# Machine-learning estimates for possibly hypothetical materials (not first-principles results)

* Mg2Lu [I4/mcm]: ML-r²SCAN elastic tensor component C66 30 GPa
* Er4Br5 [C2/m]: ML-r²SCAN+rVV10 elastic tensor component C66 20 GPa
* Tl2BaO4 [I4/m, no. 87]: ML-r²SCAN elastic tensor component C66 21 GPa
* KNaFeHf4O10 [P-1, no. 2]: ML-r²SCAN+U elastic tensor component C66 67 GPa
* Lu3Zr2ScS10 [P-1]: ML-r²SCAN elastic tensor component C66 33 GPa
* Sc2CuGe2 [C2/m, no. 12]: ML-r²SCAN elastic tensor component C66 63 GPa
* NaNi(TiO3)2 [C2/c, no. 15]: ML-r²SCAN+U elastic tensor component C66 45 GPa
* CaV3Fe2Ni9As6O38 [P-1, no. 2]: ML-r²SCAN+U elastic tensor component C66 72 GPa
* Rb8Na4P6O21 [P-1, no. 2]: ML-r²SCAN elastic tensor component C66 20 GPa
* Ca2AgSn [P4/mmm, no. 123]: ML-r²SCAN elastic tensor component C66 29 GPa
* TeRu5Al4 [P4/mmm, no. 123]: ML-r²SCAN elastic tensor component C66 118 GPa
* Lu8ScGaAg2O14 [P-1]: ML-r²SCAN elastic tensor component C66 63 GPa
* CrMnGe2 [P2_1, no. 4]: ML-r²SCAN elastic tensor component C66 72 GPa
* Hf4ZnPt [P4/mmm, no. 123]: ML-r²SCAN elastic tensor component C66 61 GPa
* La2IrPd3S4 [Imm2]: ML-r²SCAN elastic tensor component C66 35 GPa
* La3HfC4 [Cmmm, no. 65]: ML-r²SCAN elastic tensor component C66 46 GPa
* NaYMnO4 [Pbcm, no. 57]: ML-r²SCAN elastic tensor component C66 63 GPa
* TmCoSi2 [Cmcm, no. 63]: ML-r²SCAN elastic tensor component C66 68 GPa
* Ti3W6Co [P4/mmm, no. 123]: ML-r²SCAN elastic tensor component C66 85 GPa
* Ga4Sb [Cm, no. 8]: ML-r²SCAN+rVV10 elastic tensor component C66 23 GPa
* Pd8AuSi2 [Immm, no. 71]: ML-r²SCAN elastic tensor component C66 70 GPa
* YSc14Al9Ga12 [P4/mmm, no. 123]: ML-r²SCAN elastic tensor component C66 77 GPa
* BaCa2LaRu [P4/mmm, no. 123]: ML-r²SCAN elastic tensor component C66 13 GPa
* Sr2WCa2 [Immm, no. 71]: ML-r²SCAN elastic tensor component C66 14 GPa
* V5O2P [I4/mcm, no. 140]: ML-r²SCAN elastic tensor component C66 124 GPa
* LaGa3Te6 [P21/m]: ML-r²SCAN+rVV10 elastic tensor component C66 17 GPa
* Pt2Al3Si [Pmma, no. 51]: ML-r²SCAN elastic tensor component C66 54 GPa
* BaSr4Au2S4O4 [I4/mmm]: ML-r²SCAN elastic tensor component C66 60 GPa
* Ca3Ga2Pb4O14 [C2]: ML-r²SCAN elastic tensor component C66 37 GPa
* Ba2LiMn5S2O8 [Cmc2_1, no. 36]: ML-r²SCAN elastic tensor component C66 35 GPa
* Zr3Mo3Si4 [Amm2, no. 38]: ML-r²SCAN elastic tensor component C66 138 GPa
* KAu(IO3)4 [C2, no. 5]: ML-r²SCAN elastic tensor component C66 14 GPa